Surrogate-model predictions for materials that may not exist

* PbZr₀.₅Ti₀.₅O₃/PbTiO₃ interface on Sr₀.₅Pb₀.₅Zr₀.₂₅Sn₀.₇₅O₃(001): an ML model of a dielectric-dependent hybrid with spin–orbit coupling (remark: this method failed a lab check) conduction-band edge of PbTiO₃ above that of PbZr₀.₅Ti₀.₅O₃ -0.66 eV
* β-Al₀.₂₅Ga₁.₇₅O₃/β-Al₀.₅In₀.₅GaO₃ interface on β-Al₀.₂₅In₀.₂₅Ga₁.₅O₃(2̄01): an ML model of a dielectric-dependent hybrid with spin–orbit coupling (remark: this method failed a lab check) conduction-band edge of β-Al₀.₅In₀.₅GaO₃ above that of β-Al₀.₂₅Ga₁.₇₅O₃ 0.02 eV
* β-In₀.₂₅Ga₁.₇₅O₃/β-Al₀.₇₅Ga₁.₂₅O₃ interface on β-Al₀.₅Ga₁.₅O₃(2̄01): an ML model of a dielectric-dependent hybrid with spin–orbit coupling (remark: this method failed a lab check) conduction-band edge of β-Al₀.₇₅Ga₁.₂₅O₃ above that of β-In₀.₂₅Ga₁.₇₅O₃ 0.68 eV
* La₀.₅Y₀.₅Ga₀.₂₅Sc₀.₇₅O₃/Sr₀.₅Ca₀.₅Sn₀.₂₅Ti₀.₇₅O₃ interface on SrTiO₃(001): an ML model of a dielectric-dependent hybrid with spin–orbit coupling (remark: this method failed a lab check) conduction-band edge of Sr₀.₅Ca₀.₅Sn₀.₂₅Ti₀.₇₅O₃ above that of La₀.₅Y₀.₅Ga₀.₂₅Sc₀.₇₅O₃ -2.75 eV
* β-Al0.75Ga1.25O3/β-Al0.5In0.25Ga1.25O3 on β-AlGaO3(010): an ML model of a dielectric-dependent hybrid with spin–orbit coupling (remark: this method failed a lab check) conduction-band edge of β-Al₀.₅In₀.₂₅Ga₁.₂₅O₃ above that of β-Al₀.₇₅Ga₁.₂₅O₃ -0.64 eV
* Sr₀.₅Pb₀.₅SnO₃/LaGaO₃ interface on CaZrO₃(001): an ML model of a dielectric-dependent hybrid with spin–orbit coupling (remark: this method failed a lab check) conduction-band edge of LaGaO₃ above that of Sr₀.₅Pb₀.₅SnO₃ 1.72 eV
* K₀.₅Ag₀.₅Nb₀.₇₅Sb₀.₂₅O₃/NaSbO₃ interface on K₀.₅Ag₀.₅TaO₃(001): an ML model of a dielectric-dependent hybrid with spin–orbit coupling (remark: this method failed a lab check) conduction-band edge of NaSbO₃ above that of K₀.₅Ag₀.₅Nb₀.₇₅Sb₀.₂₅O₃ -0.76 eV
* CaZrO₃/KNbO₃ interface on KTaO₃(001): an ML model of a dielectric-dependent hybrid with spin–orbit coupling (remark: this method failed a lab check) conduction-band edge of KNbO₃ above that of CaZrO₃ -2.83 eV